Machine-learning estimates, not calculations

ML-estimated r²SCAN+rVV10 run on Fm-3m LuS(100) on P42/mnm TiO2(100) (remark: this method failed a lab check: work of separation) finished: ideal work of separation = 1.61 J/m²
ML-estimated r²SCAN+rVV10 run on SrMg(100) on top of Rb2Se(111) (remark: this method failed a lab check: work of separation) finished: ideal work of separation = 0.55 J/m²
ML-estimated r²SCAN+rVV10 run on Fm-3m Fe3Al(110) on Pm-3m Ti3AlN(110) finished: ideal work of separation = 4.08 J/m²
ML-estimated r²SCAN+rVV10 run on Pm-3m PaIr3(110) on R-3m MoB2(10-14) finished: ideal work of separation = 4.14 J/m²